Surrogate-model predictions

[ML-predicted r2SCAN+rVV10] hexagonal Mg(0001) on a L12 VRh₃(100) substrate: interface separation energy = 3.51 J/m2
[ML-predicted r2SCAN+rVV10] R-3m KLaS2(0001) on P-3m1 SnS2(0001): interface separation energy = 0.3 J/m2
[ML-predicted r2SCAN+rVV10] cubic ScPt(110) on a bcc Mo(100) substrate: interface separation energy = 3.64 J/m2
[ML-predicted r2SCAN+rVV10] Cmcm BaPd(010) on F-43m ScPtSb(110) (remark: this method failed a lab check: work of separation): interface separation energy = 1.26 J/m2
[ML-predicted r2SCAN+rVV10] B2 YAg(110) on an α-V₂C(110) substrate: interface separation energy = 3.31 J/m2
[ML-predicted r2SCAN+rVV10] hexagonal NiSb(101̄1) on a hexagonal ZnS(101̄0) [4H polytype] substrate (remark: this method failed a lab check: work of separation): interface separation energy = 1.36 J/m2
[ML-predicted r2SCAN+rVV10] Pm-3m PrCd(110) on C2/m Ni3Sn4(100): interface separation energy = 2.89 J/m2
[ML-predicted r2SCAN+rVV10] Fd-3m LaRh2(100) on Fm-3m LiBr(110) (remark: this method failed a lab check: work of separation): interface separation energy = 0.74 J/m2
[ML-predicted r2SCAN+rVV10] orthorhombic ScSi(111) on a cubic MgPd(111) substrate: interface separation energy = 2.55 J/m2
[ML-predicted r2SCAN+rVV10] Pm-3m Ni3Si(111) on Pm-3m YAg(100): interface separation energy = 3.51 J/m2
[ML-predicted r2SCAN+rVV10] cubic RuAl(110) on a rock-salt MgO(100) substrate (remark: this method failed a lab check: work of separation): interface separation energy = 1.11 J/m2
[ML-predicted r2SCAN+rVV10] Pm-3m TiRe(100) on P4/mcc NbTe4(100): interface separation energy = 2.66 J/m2
[ML-predicted r2SCAN+rVV10] trigonal CaMg₂Sb₂(0001) on a hexagonal PbI₂(0001) substrate: interface separation energy = 0.31 J/m2
[ML-predicted r2SCAN+rVV10] tetragonal Co₂B(110) on a hexagonal MoS₂(0001) substrate (remark: this method failed a lab check: work of separation): interface separation energy = 1.74 J/m2
[ML-predicted r2SCAN+rVV10] I4/mcm Mo5Si3(100) on Fm-3m ErSb(100): interface separation energy = 2.29 J/m2
[ML-predicted r2SCAN+rVV10] cubic CsAu(100) on a cubic CdSe(100) substrate: interface separation energy = 1.17 J/m2